Estimates, from a fitted model

Table. ML-estimated lattice constant a [ångströms].
tetragonal Ce6Sc13Pb (I4/mcm, no. 140): 7.80
rhombohedral CaC2S2Br6O6 (R-3, no. 148): 8.60
cubic Na3K3V2F12 (Ia-3d, no. 230): 9.35
AgBeI3 (Pm-3m): 6.50
hexagonal Lu(HO)3 (P63/m, no. 176): 6.56
tetragonal TbSi2Pt2 (I4/mmm, no. 139): 4.152
tetragonal Tl3CuO2 (P42/mnm, no. 136): 6.025
LuRu4As2 (P42/mnm): 8.15
rhombohedral Mg0.5Ir0.5 (R-3m, no. 166): 3.004
CNAS (Ca3NbAl3(SiO7)2): 8.38
Ti5Ge3O (P63/mcm): 7.76
hexagonal Hg3CeGe2O7 (P63/m, no. 176): 9.49
ErFe4Sb12 (Im-3): 9.04
tetragonal YbCr2B2C (I4/mmm, no. 139): 3.797
cubic TiCoSb0.88Sn0.12 (F-43m, no. 216): 6.042
GdBF3 (Pm-3m): 5.986
cubic Yb2Tm (Fd-3m, no. 227): 7.16
cubic PrCu3(IrS3)4 (Im-3, no. 204): 9.51
hexagonal YbCu6Ge6 (P6/mmm, no. 191): 6.36
rhombohedral In1.4Fe0.6O3 (R-3c, no. 167): 5.444
Ho0.98Sc0.02BiPt (F-43m): 6.73
rhombohedral F6GeSr (R-3m, no. 166): 7.36
KSn2Br5 (I4/mcm): 8.08
K6Pb24CuS26Cl (Pm-3m): 9.66
hexagonal K3TmGe2O7 (P63/mcm, no. 193): 8.79
rhombohedral Ni3Pb1.92Hg0.08S2 (R-3m, no. 166): 6.32
trigonal K2Ga6Si3Hg14 (P-3m1, no. 164): 8.98
hexagonal Ca0.2Yb1.8Co12P7 (P-6, no. 174): 9.37
tetragonal erbium oxide fluoride (P4/nmm, no. 129): 3.840
cubic Ba2CrHoSi6 (Fm-3m, no. 225): 8.71
cubic Pr0.9Fe4Sb11.95P0.05 (Im-3, no. 204): 9.34
hexagonal Ba6Cr2Ag2Ru2O17 (P63/mmc, no. 194): 5.889